ML estimates (not simulated directly)

compound & method & remark & result \\
\hline
Zr$_{0.9}$Er$_{0.1}$O$_{1.95}$/4H-SiC interface & ML-r2SCAN with hybrid band edges & a learned potential made the glass; this method failed a lab check; 4f levels left out & conduction band discontinuity (Zr$_{0.9}$Er$_{0.1}$O$_{1.95}$ relative to 4H-SiC) 0.29 eV \\
Al(111) bonded to BiOCl(001) & ML-r2SCAN+rVV10 with HSE06 band edges & - & n-type Schottky barrier height -0.12 eV \\
Sb(0001) bonded to MoB$_2$(01−12) & ML-r2SCAN+rVV10 & this method failed a lab check & work of separation (WoS) 1.62 J/m2 \\
Au(111) bonded to Bi$_2$O$_3$(010) & ML-r2SCAN+rVV10 with HSE06 band edges & - & n-type Schottky barrier height 1.80 eV \\